ML-hybrid DFT (HSE06) gives Mg6Sb3As in P2_1/c a predicted band-gap energy (incl. SOC) of 1.1 eV.

ML-hybrid DFT (HSE06) predicts that Ni3CoTe4 in Cm has a predicted band-gap energy (incl. SOC) of 0.0 eV.

ML-hybrid DFT (HSE06) gives Sn5TeS4 in Cc a predicted band-gap energy (incl. SOC) of 0.9 eV.

ML-DFT (r2SCAN) predicts that Ga2TiRhSr in P4/nmm has a predicted band-gap energy (incl. SOC) of 0.0 eV.